Estimates, from a fitted model

Columns: ML-estimated room-temperature thermal conductivity [W/(m K)]; ML-estimated temperature of fusion [K]; ML-estimated volume per atom [Å³]
TbLuO3, 2.6 2516 13.8
GaGe2Rb5, 0.58 800 40
Ca2Sb2Yb, 1.8 1697 31
ClRe3S4, 2.3 1161 21
Cl12Ga3Sb5, 0.8 464 30
TaTe1.6S0.4, 2.8 1476 25
Ga1.96In0.04O3, 10 1968 10.5
K3PO4, 1.6 1310 16.4
La1.79SnSb0.21Te4, 0.65 1455 32
K0.75Tl0.25F, 1.3 875 20
Mg2Si0.85Ge0.15, 4.3 1329 21
Na0.08Cs1.92SnAs2, 0.69 878 39
Gd0.25Lu0.75, 10 1701 30
AlBaGa, 7.6 1144 29
CsYGeSe4, 0.8 1239 31
In2O5, 4.9 1376 12.2